# A fitted model's guesses for real and hypothetical materials (not first-principles results)

RuInAsO6 in P42nm, (110) face / ML-DFT (r2SCAN) / estimated gap at face 0.30 eV
RhPb2F7 in P21/c, (001) face / ML-DFT (r2SCAN) / estimated gap at face 2.36 eV
Lu6TeO12 in R-3, (0001) face / ML-r2SCAN+U / estimated gap at face 3.15 eV
LaCuMg2S4 in Cmcm, (010) surface / ML-r2SCAN+rVV10 / estimated gap at face 1.15 eV
Er2SrSiP12O36 in Cmce, (100) face / ML-DFT (r2SCAN) (remark: 4f levels left out) / estimated gap at face 4.67 eV
MnPTe3 in R-3, (01-12) face / ML-r2SCAN+rVV10 / estimated gap at face 0.58 eV
Cd2ZnS2Se in Cmc21, (100) surface / ML-r2SCAN+rVV10 / estimated gap at face 1.67 eV
WBeSr2O6 in I4/m, (100) face / ML-DFT (r2SCAN) / estimated gap at face 2.79 eV
C6H4Br2O in P21/c, (20-1) surface / ML-DFT (r2SCAN) / estimated gap at face 3.17 eV
Cu2GaRhO4 in P-3m1, (10-12) surface / ML-DFT (r2SCAN) / estimated gap at face 0.50 eV
Y2Si2O7 in C2/m, (110) face / ML-DFT (r2SCAN) / estimated gap at face 4.88 eV
RuO2 in Fd-3m, (311) surface / ML-DFT (r2SCAN) / estimated gap at face 0.20 eV
HgMg2O3 in Pnn2, (110) surface / ML-DFT (r2SCAN) / estimated gap at face 1.13 eV
BaTeF6 in P-1, (011) face / ML-DFT (r2SCAN) / estimated gap at face 4.66 eV
Mn2Ce3PO12 in Pnnm, (101) face / ML-r2SCAN+U / estimated gap at face 0.53 eV
Be2MgN2 in P-3m1, (10-12) face / ML-DFT (r2SCAN) / estimated gap at face 3.15 eV